compound	symmetry	method	onset of direct absorption at 1 per μm [eV]
BiGeKO4	No. 11	ML-r2SCAN shifted to the HSE06 gap with spin–orbit coupling	4.16
BaNNb5O14Sr2	No. 38	ML-r2SCAN shifted to the HSE06 gap	3.32
CaLa2F8	C2/m	ML-r2SCAN shifted to the HSE06 gap	9.22
Co2O12Rb2V2Zr	No. 45	ML-r2SCAN+U shifted to the HSE06 gap	2.96
SrMoSbO6	P-31c	ML-r2SCAN+U shifted to the HSE06 gap	2.11
CdYCuSe3	Cmcm	ML-r2SCAN shifted to the HSE06 gap	2.06
LiO12Sb2SmV2	No. 2	ML-r2SCAN shifted to the HSE06 gap	4.55
RbScSeS	R3m	ML-r2SCAN shifted to the HSE06 gap with spin–orbit coupling	3.06
Cl6CsKLiRb3	No. 11	ML-r2SCAN+rVV10 shifted to the HSE06 gap	6.31
C11H19As4O4P	No. 2	ML-r2SCAN+rVV10 shifted to the HSE06 gap	4.63
B12H5N5O2S6	No. 2	ML-r2SCAN+rVV10 shifted to the HSE06 gap	3.89
bismuth telluride (Bi2Te3)	No. 12	ML-r2SCAN shifted to the HSE06 gap with spin–orbit coupling	0.42
C12H12B4O4Cu	P-1	ML-r2SCAN+rVV10 shifted to the HSE06 gap	3.76
MgAgAs-type HoPdSb	-	ML-r2SCAN shifted to the HSE06 gap	1.31
barium manganese titanium sulfide (Ba2MnTiS5)	No. 36	ML-r2SCAN+rVV10 shifted to the HSE06 gap	1.70
Cd2CsCuO8	No. 2	ML-r2SCAN shifted to the HSE06 gap	2.35
barium titanium rhodium oxide (BaTiRhO6)	No. 149	ML-r2SCAN shifted to the HSE06 gap	1.61
CaLaSbTe	No. 160	ML-r2SCAN+rVV10 shifted to the HSE06 gap	1.52
NaO4STl	No. 159	ML-r2SCAN shifted to the HSE06 gap	5.85
barium hafnium tantalum oxide (Ba3HfTa4O15)	No. 7	ML-r2SCAN shifted to the HSE06 gap with spin–orbit coupling	4.38
CsHgTaCl6	P312	ML-r2SCAN+rVV10 shifted to the HSE06 gap	2.11
F12FrKSeV	No. 166	ML-r2SCAN shifted to the HSE06 gap	3.81
Gd3Y2Sc2In3O15	P-1	ML-r2SCAN shifted to the HSE06 gap	5.10
AgAuCr2S4	P-3m1	ML-r2SCAN shifted to the HSE06 gap	2.41
cesium strontium bismuth chloride (CsSrBiCl6)	No. 40	ML-r2SCAN+rVV10 shifted to the HSE06 gap	4.87
strontium silicide (Sr2Si)	No. 62	ML-r2SCAN shifted to the HSE06 gap	0.93
thallium strontium molybdenum oxide (Tl2SrMo2O8)	No. 166	ML-r2SCAN shifted to the HSE06 gap	4.78
HK2La3O12SbY3	No. 2	ML-r2SCAN shifted to the HSE06 gap	5.58
CaO6TeZr	No. 149	ML-r2SCAN shifted to the HSE06 gap	5.11
B3CsH8	No. 63	ML-r2SCAN shifted to the HSE06 gap	7.17
C9H9Cl3	No. 2	ML-r2SCAN+rVV10 shifted to the HSE06 gap	5.07
C13H11CoNO6	No. 2	ML-r2SCAN+rVV10 shifted to the HSE06 gap	3.38